{"compound": "hexagonal Pt2V3Fe", "space_group": "P63/mmc, No. 194", "method": "ML-r2SCAN", "C_abs/V of a small sphere in water (700–1350 nm) [μm²/μm³]": 3.63}
{"compound": "tetragonal Sr2PdMg8", "space_group": "P4/mmm, No. 123", "method": "ML-r2SCAN", "A_U": 0.72}
{"compound": "orthorhombic Al5Ag6Mn", "space_group": "Immm, No. 71", "method": "ML-r2SCAN", "C_abs/V of a small sphere in water (400–700 nm) [μm²/μm³]": 12.8}
{"compound": "monoclinic Sr2AgF7", "space_group": "P21, No. 4", "method": "ML-r²SCAN shifted to the HSE06 gap", "estimated optical absorption onset relative to E_g [eV]": 0.040}
{"compound": "Ni2RhSn5", "space_group": "Pbam", "method": "ML-r2SCAN", "density of states at the Fermi level [per eV per atom]": 0.357}
{"compound": "tetragonal Hf2NiAg", "space_group": "P4/mmm, No. 123", "method": "ML-r2SCAN", "minimum plasma energy ħω_p [eV]": 3.93}
{"compound": "tetragonal Al2SbSe4", "space_group": "P4/nnc, No. 126", "method": "ML-r2SCAN", "E_g (r2SCAN, no SOC) [eV]": 2.33}
{"compound": "orthorhombic As2Te2(STe4)", "space_group": "P21212, No. 18", "method": "ML-r²SCAN+rVV10 and r²SCAN", "Fröhlich α (electrons)": 0.40}